Estimates, from a fitted model

For each compound: ML-estimated fundamental gap [electron volts]; ML-estimated mean atomic volume [Å³]; ML-estimated energy of formation [eV/atom]; ML-estimated static relative permittivity; ML-estimated Hill shear modulus [GPa]
C2/c As0.1LiSb0.9Se2: 0.81 23.5 -0.67 40 15
cerium zinc antimonide CeZn₃Sb₃: 0.14 25.7 -0.48 25 28
thulium lutetium hydride Tm₀.₇₅Lu₀.₂₅H₃: 2.22 9.21 -0.62 17 56
hafnium titanium selenide Hf₀.₁₁Ti₀.₈₉Se₂: 0.08 22.0 -1.24 68 24
rubidium silver chloride RbAg₂Cl₃: 3.93 26.8 -1.17 7.6 6.6
Cu2ZnSn0.12Ge0.88S4: 2.03 18.91 -0.58 10 34
InAs0.87P0.13: 0.47 27.6 -0.31 15 29
osmium ruthenium sulfide Os₀.₉₄Ru₀.₀₆S₂: 1.91 14.83 -0.52 18 130
Cd₀.₅Zn₀.₁₃S₀.₅Se₀.₈₇: 1.88 23.0 -0.46 15 22
SbO: 2.00 18.10 -1.20 26 25
gold silver gallium sulfide AuAgGa₂S₄ (I4̄): 2.30 21.1 -0.59 10 21
Na₂HfTeO₆: 3.63 11.85 -2.33 21 90
AgAlP₂Se₆: 2.15 23.5 -0.40 12 16
potassium strontium tin selenide K₆Sr₄Sn₃Se₁₃: 2.48 30.2 -1.41 10 13
Ba₈SiS₆: 1.30 33.5 -1.94 16 20
Mg₃Al₂CdAg₂S₈: 3.27 22.0 -1.19 7.5 20
ZrNa8O6: 4.29 13.75 -2.07 9 37
K₉FeP₄S₁₆: 2.36 26.7 -1.09 7.1 9
KP₄BrO₆: 4.98 17.52 -1.93 6.4 14
CdGa2I8: 3.03 40.7 -0.63 6.4 6.7
EuMoO4: 2.37 13.87 -2.76 13 41
barium strontium vanadium oxide Ba₀.₉₅Sr₀.₀₅V₂O₆: 2.85 15.38 -2.65 11 24
SrPTe₃: 1.60 32.5 -0.79 13 13
strontium bismuth samarium sulfide Sr₂BiSmS₅: 1.81 25.7 -1.80 31 28
gadolinium scandium yttrium oxide GdSc₀.₇₅Y₀.₂₅O₃: 5.77 13.01 -3.88 25 90
RbC₃Cl₁₀: 4.71 25.0 -0.59 4.1 4.3
PrAs₀.₇P₀.₃O₄: 5.42 12.96 -2.90 13 56
AlO: 3.61 12.22 -2.82 7.6 66
P3̄m1 K₃Sb₂I₉: 1.99 43.8 -0.89 15 6.3
Na₀.₅GeSn₀.₀₈₇₅Pb₁.₆₆₂₅Se₄: 1.34 27.3 -0.50 41 14
NdB₇BrO₁₅: 4.25 13.13 -2.45 5.5 28
Cs2MnCl6: 2.09 29.1 -1.69 6.0 6.2